Output of a DFT surrogate (not simulated directly)

formula & symmetry & method & splitting of the top two valence bands [eV] \\
\hline
AsGaS₉Sm₄ & Aea2, no. 41 & ML-r2SCAN & 0.002 \\
Ca₄OSb₂ & P2₁/m, no. 11 & ML-r2SCAN+rVV10 & 0.074 \\
SbTe₂Zn & Cc, no. 9 & ML-r2SCAN & 0.250 \\
Fr₃O₁₅SSe₂Sr₆ & R3̄, no. 148 & ML-r2SCAN & 0.329 \\
C₁₃H₁₃Cr₃O₂ & P2₁, no. 4 & ML-r2SCAN+rVV10 & 0.000 \\
Bi₂MgSe₄ & Cmcm, no. 63 & ML-r2SCAN+rVV10 & 0.076 \\
Li4P2S6 & P-3m1 & ML-r2SCAN & 0.160 \\
GePo₂Zn & P321, no. 150 & ML-r2SCAN+rVV10 & 0.084 \\